Estimates from a network trained on simulations

| Compound | Space group | Case | Method | Ionization energy [eV] |
|---|---|---|---|---|
| Zn₅Te₄Se | Imm2 | (011) facet, from the bulk band edges | ML-r²SCAN | 5.43 |
| RaSnF₆ | R3̄ | (011̄2) facet, from the bulk band edges | ML-r²SCAN | 9.86 |